Every entry in this file is a machine-learned estimate of what the listed functional would return, not a calculated or measured result. Some random noise has been added.

With exchange and correlation described by estimated r2SCAN, the separation energy per unit area (after relaxation, impurity kept on the side that minimizes the energy) for Ir(111) on ZrO2(111) (baddeleyite structure) with B at 7.1 atoms per nm² trapped beneath the film (remark: not checked against measurements) is 1.6 J/m2.
We consider an interface holding a sheet density of 5.3e14 F atoms per cm² between Au(111) and Sr-terminated SrHfO3(101) (orthorhombic perovskite structure) (remark: this method failed a lab check: a work of adhesion's change between two substrates), for which the estimated r2SCAN+rVV10 work of separation is 1.05 J/m2.
For the relaxed interfacial work of separation of Sb(0001) in contact with TaN-terminated Ta2N(-12-11) (ε-Fe2N structure) across an interface containing H at 1.86 monolayer coverage (remark: this method has passed no lab check, and failed one on pairs that react), estimated r2SCAN+rVV10 yields about 0.5 J/m2.
Estimated relaxed work of separation for the Au(111)/SiC(110) (zinc blende structure) junction incorporating N at an areal density of 12.8 nm^-2 (remark: this method failed its lab check) (estimated r2SCAN+rVV10): 0.6 J/m2.
Q: What is the estimated r2SCAN interfacial work of separation for an overlayer of Sn(100) on TiSi2(010) (C54 structure) with an amount of F equivalent to 3/4 ML at the buried interface (remark: not checked against measurements)? A: 0.2 J/m2.
Based on estimated r2SCAN, the relaxed work of separation (impurity left on the energetically preferred surface) for the AgMg(110)/MoB2(10-14) (rhombohedral MoB2 structure) interface after the addition of an amount of C equivalent to 0.33 ML (remark: not checked against measurements) is estimated at 1.83 J/m2.
In estimated r2SCAN, the work of separation associated with an overlayer of Cr(110) on TaN-terminated TaN(11-21) (ε-TaN structure) with 7.1e14 F atoms per square centimetre at the buried interface (remark: not checked against measurements) is 1.5 J/m2.
